NaGaPO4F [P-1, No. 2] by ML-r2SCAN => mean electron effective mass 0.48 electron masses
IrCd2K2O6 [C2/m, No. 12] by ML-HSE06 with spin-orbit coupling where it matters, over all directions => mean electron effective mass 3.4 electron masses
Ni6Fe2GdRbO10 [P21, No. 4] by ML-r2SCAN+U => mean electron effective mass 4.5 electron masses
Sb4O2S3 [P-1] by ML-r2SCAN+rVV10 => mean electron effective mass 0.58 electron masses
K3GeTe3 [C2/c] by ML-r2SCAN+rVV10 => mean electron effective mass 0.63 electron masses
Ba6AsP2N [P31] by ML-r2SCAN+rVV10 => mean electron effective mass 0.40 electron masses
Cs3Ca2NpSe6 [C2/m] by ML-r2SCAN+rVV10 => mean electron effective mass 4.2 electron masses
C18H17Cl2NO5 [P1, No. 1] by ML-HSE06 with spin-orbit coupling where it matters, over all directions => mean electron effective mass 8.4 electron masses
ZrScCoO5 [Pbca, No. 61] by ML-r2SCAN+U => mean electron effective mass 3.7 electron masses
YTaO8Te2 [Cmce, No. 64] by ML-r2SCAN => mean electron effective mass 1.55 electron masses
Sn4Al3YP3NO24 [C2, No. 5] by ML-r2SCAN => mean electron effective mass 5.5 electron masses
SrNbF7 [P21/m] by ML-r2SCAN => mean electron effective mass 18.0 electron masses
zinc metatitanate [R-3c, No. 167] by ML-r2SCAN => mean electron effective mass 1.27 electron masses
ScAgCa2O4 [P4/mmm, No. 123] by ML-r2SCAN => mean electron effective mass 0.66 electron masses
Sc2CaS4 [Imma, No. 74] by ML-r2SCAN+rVV10 => mean electron effective mass 0.56 electron masses
PtGe2O6 [P42/mnm] by ML-r2SCAN, without spin-orbit coupling, over all directions => mean electron effective mass 0.51 electron masses
Cu3Mn2HfO9 [P-3m1] by ML-r2SCAN+U => mean electron effective mass 1.71 electron masses
Mn2Ra3GeO9 [R3m, No. 160] by ML-r2SCAN+U => mean electron effective mass 5.3 electron masses
AlV7GaO3F27 [Pm] by ML-r2SCAN+U => mean electron effective mass 13.0 electron masses
BiHgBaNa [F-43m, No. 216] by ML-r2SCAN+rVV10 => mean electron effective mass 0.168 electron masses
manganese tetrafluoride [Pmna, No. 53] by ML-r2SCAN+U+rVV10 => mean electron effective mass 3.3 electron masses
NH4SrCl3 [P21, No. 4] by ML-r2SCAN+rVV10 => mean electron effective mass 0.43 electron masses
Mg3NiO4 [Cmmm] by ML-r2SCAN+U => mean electron effective mass 5.9 electron masses
TiZnHo2O6 [Cm, No. 8] by ML-r2SCAN => mean electron effective mass 3.1 electron masses